Predictions of a model fitted to DFT.

With ML-r²SCAN, we obtain for amorphous Fe73Ba19Si8 (remark: a learned potential made the glass; the modulus is about 15% above a fully relaxed glass's) a Young's modulus of elasticity of 54 GPa.
Calculations on amorphous P7Se93 with ML-r2SCAN+rVV10 (remark: a learned potential made the glass) yield a Young's modulus of elasticity of 11.9 GPa.
Calculations on glassy Zr₅₅Ca₂₀Cu₁₃Ti₁₂ (at.%) with ML-r²SCAN (remark: a learned potential made the glass; the modulus is about 15% above a fully relaxed glass's) yield a Young's modulus of elasticity of 45.4 GPa.
With ML-r2SCAN+rVV10, we obtain for amorphous Ge19As6Se75 (remark: a learned potential made the glass) a Young's modulus of elasticity of 13.0 GPa.